formula	symmetry	functional	remark	ω_max(Γ) [cm⁻¹]
triclinic ZnBa₂S₂F₂	P-1, triclinic	ML-r2SCAN	without LO-TO splitting	354
InFeP2O8	P4mm	ML-r2SCAN+rVV10	without LO-TO splitting	1192
BaZnSi10P12	P1	ML-r2SCANh	without LO-TO splitting	538
orthorhombic V₅FePbO₁₁	Cmc2₁, orthorhombic	ML-r2SCAN+U	without LO-TO splitting	770
triclinic BiY₂Rb₃Se₆	P-1, triclinic	ML-r2SCAN+rVV10	without LO-TO splitting	197
monoclinic TlGeSe₃	P2₁/c, monoclinic	ML-r2SCAN	without LO-TO splitting	321
orthorhombic Fe₃GaV₄AlO₁₂	Pnma, orthorhombic	ML-r2SCAN+U	without LO-TO splitting	744
monoclinic Zn₃Ag₂F₈	C2/m, monoclinic	ML-r2SCAN	without LO-TO splitting	436
orthorhombic TaNa₄N₃	Ibca, orthorhombic	ML-r2SCAN	without LO-TO splitting	843
Tm3As2S3	I4/mmm	ML-r2SCAN	without LO-TO splitting	309
rhombohedral InCe₃O₆	R-3, rhombohedral	ML-r2SCAN	without LO-TO splitting	546
rhombohedral Ni₇F₁₆	R-3, rhombohedral	ML-r2SCAN+U	without LO-TO splitting	563
monoclinic CoP₂	P2₁/c, monoclinic	ML-r2SCAN	without LO-TO splitting	491
tetragonal Rh₂CaSb₂	I4/mmm, tetragonal	ML-r2SCAN	without LO-TO splitting	230
RbK2AsO4	P212121	ML-r2SCAN	without LO-TO splitting	820
cubic Mn₄Sr₃CaO₁₂	Im-3m, cubic	ML-r2SCAN+U	without LO-TO splitting	740
trigonal VZnCaF₆	P312, trigonal	ML-r2SCAN+U	without LO-TO splitting	466
monoclinic Zr₄Sr₄Se₁₁	Pm, monoclinic	ML-r2SCAN	without LO-TO splitting	271
Mg2TaWO6	R3	ML-r2SCAN+U	without LO-TO splitting	782
triclinic CdZn₃ScY₂Rb₃Te₁₀	P-1, triclinic	ML-r2SCAN+rVV10	without LO-TO splitting	226
hexagonal Nb₂NS	P6₃/mmc, hexagonal	ML-r2SCAN	without LO-TO splitting	562
monoclinic Ra₃Zn₂Ge₃Pb₅O₁₆	P2₁, monoclinic	ML-r2SCAN	without LO-TO splitting	783
CaTiTeO6	P312	ML-r2SCAN	without LO-TO splitting	704
orthorhombic WGa₈Ti₁₀O₃₅	Immm, orthorhombic	ML-PBE0	without LO-TO splitting	854
trigonal MoTaHfO₆	P-31c, trigonal	ML-r2SCAN+U	without LO-TO splitting	783
orthorhombic Ta₂Sn₂Pb₄O₁₃	C222₁, orthorhombic	ML-r2SCAN	without LO-TO splitting	849
La2TiO5	C2/m	ML-r2SCAN	without LO-TO splitting	805
GaOCl	Pmn21	ML-r2SCAN+U	without LO-TO splitting	726
Cu3TaTe4	I-4c2	ML-r2SCAN	without LO-TO splitting	224
monoclinic ScCoCu₂O₅	Pc, monoclinic	ML-r2SCAN+U	without LO-TO splitting	653
ZrAgPO	P4/nmm	ML-r2SCAN	without LO-TO splitting	541
K6SrSe4	P63mc	ML-r2SCAN+rVV10	without LO-TO splitting	174